Rough figures, taken from calculations and perturbed at random

ordered Hf$_{0.5}$Zr$_{0.5}$O$_2$ (Pc), N–W defect pair (N$_{O}$–W$_{Hf}$), an ordered alloy / approximate hybrid DFT (HSE06) (remark: the host may rearrange around N_O–W_Hf(+7); N_O–W_Hf(+7) may not be converged; N_O–W_Hf(+5) may not be converged; a level of N_O–W_Hf may be missing) / E$_{CBM}$ - E(5+/7+) 4.26 eV
zinc-blende gallium monoarsenide (F-43m), B–Ga defect pair (B$_{Ga}$–Ga$_{As}$) / approximate hybrid DFT (HSE06) (remark: B_Ga–Ga_As(-2) can rearrange into a lower defect; B_Ga–Ga_As can rearrange into a lower defect) / E$_{CBM}$ - E(2-/-) 0.59 eV